At the ML-HSE level, a (001)-oriented surface of BiOF (bismuthyl fluoride) (P4/nmm, tetragonal) (from the bulk band edges) shows an ionization energy of 7.54 eV. At the ML-r²SCAN level, a (011)-oriented surface of Rb2Pd3US6 (Fmmm, orthorhombic) (from the bulk band edges) shows an ionization energy of 4.73 eV. According to ML-HSE, a (021)-oriented surface of CaGeO3 (calcium metagermanate) (Cmcm, orthorhombic) (from the bulk band edges) has an ionization energy of 8.35 eV. At the ML-r²SCAN level, a (21-30)-oriented surface of AgRhO2 (P6_3/mmc, hexagonal) (from the bulk band edges) shows an ionization energy of 5.17 eV. At the ML-r²SCAN level, a (10-10)-oriented surface of RaLa2O6 (P-31m, trigonal) (from the bulk band edges) shows an ionization energy of 4.20 eV. According to ML-r²SCAN+rVV10, the (111) surface of MgB2O4 (Pbcn) (from the bulk band edges) has an ionization energy of 7.63 eV. At the ML-HSE level, a (001)-oriented surface of W26S53 (P1, triclinic) (from the bulk band edges) shows an ionization energy of 5.72 eV. According to ML-r²SCAN, a (001)-oriented surface of GdBO3 (gadolinium orthoborate) (Pnma, orthorhombic) (from the bulk band edges) has an ionization energy of 6.00 eV.